Estimates, from a fitted model

For each compound: ML-estimated second-order elastic constant C13 [gigapascals]; ML-estimated heat of formation [eV/atom]; ML-estimated volume per atom [Å³]; ML-estimated Debye temperature [K]
YFe2Cu2C 81, -0.17, 13.6, 351
F2 2.73, -0.22, 15.2, 157
Ge2Ir 126, -0.29, 16.7, 255
B2Mo5N 227, -0.40, 11.4, 523
SiW5C2 239, -0.10, 12.4, 392
CeCoP5 48.7, -0.78, 16.5, 499
SeO 9.5, -0.55, 18.8, 189
Ga2Nb 69, -0.32, 16.4, 390
CuH2 55, 0.13, 7.4, 412
Mn0.3Ti2.7 73, -0.04, 16.9, 349
Ba0.3Sr0.7Ni5 79, -0.10, 14.7, 342
Ti0.16Al1.84 50.0, -0.16, 17.0, 460
YCo2B2C 130, -0.49, 10.9, 533
AgZn2AlTi2O8 120, -2.57, 11.0, 478
CoBrF 11.3, -1.48, 18.5, 217
Cr0.25Ge1.97W0.75 82, -0.02, 15.0, 452